Surrogate-model predictions

formula; method; remark; work of separation [J/m^2]
PbTiO₃(210) (P4mm) grown on RuSe₂(100) (Pa-3); ML-estimated r²SCAN+rVV10; -; 1.04
Ti(0001) deposited on α-silicon nitride-structured Si₃N₄(10−10); ML-estimated r²SCAN+rVV10; this method failed its lab check; 3.93
Hf₃Al₃C₅(0001) (P6₃/mmc) grown on Bi₂MoO₆(100) (Pca2₁); ML-estimated r²SCAN+rVV10; this method failed a lab check: work of separation; 2.55
Cr(110) deposited on LaGaO₃(100); ML-estimated r²SCAN+rVV10; this method failed a lab check: a work of adhesion's change between two substrates; 2.47
Nb(110) on NiGe(011) (MnP structure); ML-estimated r²SCAN+rVV10; this method has passed no lab check, and failed one on pairs that react; 3.39
As(0001) (R-3m) grown on TaSi₂(10-10) (P6₄22); ML-estimated r²SCAN+rVV10; -; 1.46
V(100) (Im-3m) grown on Cr₂AlC(10-10) (P6₃/mmc); ML-estimated r²SCAN+rVV10; -; 3.66
WN(10-10) (P-6m2) grown on PrOI(001) (P4/nmm); ML-estimated r²SCAN+rVV10; this method failed a lab check: work of separation; 0.28
R-3m B(01-12) on P42/mmc PtS(001); ML-estimated r²SCAN+rVV10; -; 3.21
Li₃Sb(110) (Fm-3m) grown on AgAlTe₂(101) (I-42d); ML-estimated r²SCAN+rVV10; -; 0.64
Y₃Ge₄(001) (Cmcm) grown on HfTe₂(0001) (P-3m1); ML-estimated r²SCAN+rVV10; -; 0.91
La(0001) (P6₃/mmc) grown on Sc₂Si₂O₇(110) (C2/m); ML-estimated r²SCAN+rVV10; this method failed a lab check: work of separation; 1.21